# Approximate values from a learned model for real and hypothetical materials

an ML model of the study of adsorption in HSE06+D4 (starting from r²SCAN's structures) run on CoC (cobalt monocarbide) (P4_2/nmc, No. 137), (112)-oriented surface finished: E_ads(H) from HSE06+D4 = -0.8 eV
ML-RPBE run on MgRu5Ti4 (P4/mmm, No. 123), (110)-oriented surface finished: RPBE adsorption energy of H = -0.9 eV
ML-RPBE run on MgTiO3 (magnesium metatitanate) (R3c, No. 161), (11-20)-oriented surface finished: RPBE adsorption energy of H = 0.5 eV
ML-r2SCAN meta-GGA run on RbAl4Ga7 (Pmn21), (230) surface finished: E_ads(Cl) from r2SCAN = -1.7 eV
ML-RPBE run on Hf6MnTe2 (P-62m, No. 189), (0001)-oriented surface finished: RPBE adsorption energy of H = -1.1 eV
ML-RPBE run on Ag2Pd5Sb (I4/mmm, No. 139), (101)-oriented surface finished: *OH adsorption energy ΔE from RPBE = 0.7 eV
ML-RPBE run on Rb5S8 (C2/m, No. 12), (11-1)-oriented surface finished: RPBE adsorption energy of H = 0.2 eV
ML-RPBE run on Al10Au9Pd5Y6 (I4/m, No. 87), (130)-oriented surface finished: RPBE adsorption energy of O = -2.1 eV
an ML model of the study of adsorption in HSE06+D4 (starting from r²SCAN's structures) run on BaO6RhSr2 (P2_1/c, No. 14), (001)-oriented surface finished: E_ads of H2O (HSE06+D4) = -1.0 eV
ML-RPBE run on Fr6STe2 (I-42d, No. 122), (102)-oriented surface finished: RPBE adsorption energy of N = 1.9 eV
ML-RPBE run on Ag2Pb5Sn3 (Cmmm, No. 65), (010)-oriented surface finished: RPBE adsorption energy of N = 1.6 eV
ML-RPBE run on Pd3Zn (Pm-3m), (210) surface finished: RPBE adsorption energy of Cl = -0.6 eV
an ML model of the study of adsorption in HSE06+D4 (starting from r²SCAN's structures) run on CaCuAgIn (F-43m), (110) surface finished: E_ads(O) from HSE06+D4 = -1.1 eV
an ML model of the study of adsorption in HSE06+D4 (starting from r²SCAN's structures) run on NbRu8TiY6 (P3, No. 143), (20-21)-oriented surface finished: E_ads(H) from HSE06+D4 = -1.4 eV
ML-r2SCAN meta-GGA run on NaPtAs (P213), (201) surface finished: E_ads(H) from r2SCAN = -0.3 eV
ML-RPBE run on AgCrTe2 (P-3m1, No. 164), (10-10)-oriented surface finished: *OH adsorption energy ΔE from RPBE = 0.2 eV
an ML model of the study of adsorption in HSE06 (starting from r²SCAN's structures) run on Ir2NbTi2 (Cm, No. 8), (010)-oriented surface finished: O adsorption energy (HSE06) = -2.6 eV
an ML model of the study of adsorption in HSE06 (starting from r²SCAN's structures) run on C3TlZr4 (P6_3/mmc, No. 194), (0001)-oriented surface finished: H adsorption energy (HSE06) = -1.5 eV
an ML model of the study of adsorption in HSE06 (starting from r²SCAN's structures) run on InO3Ti (P-3, No. 147), (0001)-oriented surface finished: adsorption energy E_ads of H2O calculated with the HSE06 hybrid functional = -0.6 eV
an ML model of the study of adsorption in HSE06 (starting from r²SCAN's structures) run on FeLa4Si (P-1, No. 2), (001)-oriented surface finished: Cl adsorption energy (HSE06) = -3.0 eV
ML-r2SCAN meta-GGA run on Cu3Pt2Zn4 (C2/m, No. 12), (021)-oriented surface finished: E_ads(F) from r2SCAN = -0.7 eV
ML-RPBE run on SbIrSe (P213), (100) surface finished: RPBE adsorption energy of H = -0.5 eV
ML-r2SCAN meta-GGA run on InLa2Pd2 (P4/mbm, No. 127), (201)-oriented surface finished: DFT-r2SCAN CH3 adsorption energy = 0.4 eV
ML-RPBE run on Al4C4Cr (P6_3/mmc, No. 194), (0001)-oriented surface finished: RPBE adsorption energy of O = 0.1 eV